orthorhombic La3CuSi6Ni2Pt3 (Pmmm); ML-r²SCAN; K0: 138 GPa
orthorhombic Hf3Mo (Immm); ML-r²SCAN; K0: 129 GPa
Ba2SrSnS4 (Imma); ML-r2SCAN+rVV10; K0: 51 GPa
rhombohedral Pd6TiF12 (R-3); ML-r²SCAN; K0: 55 GPa
orthorhombic Ca12Mg10Fe9Ag2Sn (Cmmm); ML-r²SCAN; K0: 38 GPa
AgPa3O8 (Pm-3m); ML-r²SCAN; K0: 199 GPa
rhombohedral Na4AlCr3O8 (R-3m); ML-r2SCAN+U; K0: 141 GPa
tetragonal OPd2Au (P4mm); ML-r²SCAN; K0: 155 GPa